Estimated by a model fitted to DFT

rutile titanium dioxide, interstitial Cr diffusion, +2 charge state by ML-estimated r2SCAN => migration barrier 1.43 eV
3C-silicon carbide, C-vacancy-assisted migration of C-site As, neutral by ML-predicted r2SCAN => migration barrier 5.02 eV
zinc-blende ZnS, interstitial Ti diffusion, +4 charge state by estimated r2SCAN => migration barrier 1.85 eV
diamond-cubic carbon, interstitial Cr diffusion, +1 charge state by ML-r2SCAN => migration barrier 2.05 eV
zircon-type hafnium silicate, interstitial Co diffusion, +3 charge state by ML-r2SCAN => migration barrier 1.1 eV
magnesium oxide, Mg-vacancy-assisted migration of Mg-site Ag, -3 charge state by ML-predicted r2SCAN => migration barrier 2 eV
polar orthorhombic hafnium oxide, O-vacancy-assisted migration of O-site Br, +1 charge state by ML-r2SCAN => migration barrier 2.85 eV
zinc-blende boron arsenide, interstitial Pt diffusion, +1 charge state by ML-predicted HSE06 => migration barrier 1.23 eV